Values estimated by a neural network for materials that may not exist (not first-principles results):

Ba3Hg2 (P4/mbm) by ML-DFT (r2SCAN) → mean imaginary part of the interband dielectric function from 800 to 2500 nm 33.1
NiO₂Yb (P4/mmm) by ML-r²SCAN+U → mean imaginary part of the interband dielectric function from 800 to 2500 nm 7.1
Fe₂Mo₁₀Re₃Si₅ (P6₃/mmc) by ML-DFT (r2SCAN) → mean imaginary part of the interband dielectric function from 800 to 2500 nm 58.4
Rh4PtGa (Cmmm) by ML-DFT (r2SCAN) → mean imaginary part of the interband dielectric function from 800 to 2500 nm 81.3
Cr4Ni3Sb6Pd17Pt6 (Ibam) by ML-DFT (r2SCAN) → mean imaginary part of the interband dielectric function from 800 to 2500 nm 51.8
Ba₂GaMg₄Ni (Cm) by ML-DFT (r2SCAN) → mean imaginary part of the interband dielectric function from 800 to 2500 nm 33.1
Mg3Al3Co4Cu2 (P3m1) by ML-DFT (r2SCAN) → mean imaginary part of the interband dielectric function from 800 to 2500 nm 36.2
AuCa₉Ga₂ (P4/mmm) by ML-DFT (r2SCAN) → mean imaginary part of the interband dielectric function from 800 to 2500 nm 36.4
Ge₃Mg₁₈Nb₂W (I4/mmm) by ML-DFT (r2SCAN) → mean imaginary part of the interband dielectric function from 800 to 2500 nm 35.4
Ru₁₂Si₇Y₂ (P6̄) by ML-DFT (r2SCAN) → mean imaginary part of the interband dielectric function from 800 to 2500 nm 51.3
Zr7Sb8 (P-1) by ML-DFT (r2SCAN) → mean imaginary part of the interband dielectric function from 800 to 2500 nm 27.9
AsHf (Cmcm) by ML-DFT (r2SCAN) → mean imaginary part of the interband dielectric function from 800 to 2500 nm 28.6
Hf6Zr3Zn2In (P-3m1) by ML-DFT (r2SCAN) → mean imaginary part of the interband dielectric function from 800 to 2500 nm 44.0
Al₃Au₃IrSrTb₃ (Pmma) by ML-DFT (r2SCAN) → mean imaginary part of the interband dielectric function from 800 to 2500 nm 32.2
BaGe₂Mo₂ (I4/mmm) by ML-DFT (r2SCAN) → mean imaginary part of the interband dielectric function from 800 to 2500 nm 17.4
Co₂SiZn (Fm3̄m) by ML-DFT (r2SCAN) → mean imaginary part of the interband dielectric function from 800 to 2500 nm 19.5
Ba₃Ge₄Pd₄ (Immm) by ML-DFT (r2SCAN) → mean imaginary part of the interband dielectric function from 800 to 2500 nm 29.4
BaMg₄Zn (Pmma) by ML-DFT (r2SCAN) → mean imaginary part of the interband dielectric function from 800 to 2500 nm 39.7
CO₃Sc₈Se₃ (R3̄m) by ML-DFT (r2SCAN) → mean imaginary part of the interband dielectric function from 800 to 2500 nm 24.8
C₄Hf₅In₄ (R3̄m) by ML-DFT (r2SCAN) → mean imaginary part of the interband dielectric function from 800 to 2500 nm 32.3
Co₁₅Pd (Pm3̄m) by ML-DFT (r2SCAN) → mean imaginary part of the interband dielectric function from 800 to 2500 nm 33.0
Bi₄Ga₃Zn (I4̄2m) by ML-DFT (r2SCAN) → mean imaginary part of the interband dielectric function from 800 to 2500 nm 11.8
C₈HfMo₁₅ (P1) by ML-DFT (r2SCAN) → mean imaginary part of the interband dielectric function from 800 to 2500 nm 50.9
InRhSi₃ (I4mm) by ML-DFT (r2SCAN) → mean imaginary part of the interband dielectric function from 800 to 2500 nm 40.0